Formula, Space group, Functional, Remark, Estimated optical absorption onset relative to Eg [eV]
RbPrC2O6, C2/c, ML-r2SCAN shifted to the HSE06 gap, 4f levels left out, 0.564
PdBrCl3, P1, ML-r2SCAN+rVV10 shifted to the HSE06 gap, -, 0.144
GaCs4Br5, I4, ML-r2SCAN+rVV10 shifted to the HSE06 gap, -, 0.023
La2Sr2O5, P-1, ML-r2SCAN shifted to the HSE06 gap, -, 0.297
Li2Sr2SO3Cl4, P21/m, ML-r2SCAN shifted to the HSE06 gap, -, 0.123
Ga2YLaO6, I-4, ML-r2SCAN shifted to the HSE06 gap, -, 0.133
ordered OsPbBr2.4Cl3.6, C2/m, ML-r2SCAN+rVV10 shifted to the HSE06 gap, -, 0.078
KNa2UBr6, R3, ML-r2SCAN+U shifted to the HSE06 gap, -, 0.008
PdNdSbO6, P312, ML-r2SCAN shifted to the HSE06 gap, 4f levels left out, 0.119
tantalum dioxyfluoride, C2/c, ML-r2SCAN+U shifted to the HSE06 gap, -, 0.292
FrCl2F, P4/mmm, ML-r2SCAN shifted to the HSE06 gap with spin–orbit coupling, -, 0.639
AlYbSrLiSbSe2, P63/mmc, ML-r2SCAN shifted to the HSE06 gap, -, 0.273